Estimates, from a fitted model

For each compound: ML-estimated elastic constant C11 [GPa]; ML-estimated volume modulus [GPa]; ML-estimated linear expansion coefficient [10⁻⁶/K]; ML-estimated Debye temperature [K]
Ni3Cl, 167 98 16.1 315
Gd3TlN4, 214 132 9.1 327
PrSeF, 158 93 13.1 312
Nd0.06Y0.94S (Fm-3m), 228 95 12.8 315
Cl2CsNa, 38.3 19.2 41.6 196
Ta-Ni compound Ta6.62Ni6.38, 298 211 8.7 290
As7W3 (Im-3m), 275 167 8.9 367
Cd3Sb7Pt6, 156 111 11.2 200
CoSi1.84Ge0.16Ni2 (I4/mmm), 282 188 12.0 448
Dy2Zr2S7 (dysprosium zirconium sulfide), 133 83 11.7 316
Ta-V-Ga compound TaVGa, 282 176 8.1 360
Nb-Ni compound Nb6.49Ni6.51, 279 196 9.7 340
Co-Ir compound Co10Ir3, 312 218 10.7 394
Cs2Ga2MgCl2O12, 76 36.4 24.7 294
Ni-Pt-Al-Ta compound Ni2.432Pt0.608Al0.88Ta0.08 (Pm-3m), 263 201 11.7 405
Mn3Co4Ge4 (manganese cobalt germanide), 201 136 14.0 380
Rb-Cs compound Rb0.7Cs0.3, 3.60 2.30 62.5 49.3
Si2Ge3As6O25, 124 63 6.7 459
HfTi2.85Ce0.15, 143 96 8.0 274
Cu-Al-Pb-Be compound Cu2.9492Al0.3635Pb0.5453Be0.142, 157 115 17.7 275
SrTe3Se4, 45.3 27.3 20.1 166
CsKCl2 (cesium potassium chloride), 37.9 17.1 40.4 176
BPd, 265 209 10.6 374
Rb3Tl2Cd3F11 (rubidium thallium cadmium fluoride), 83 43.4 19.9 220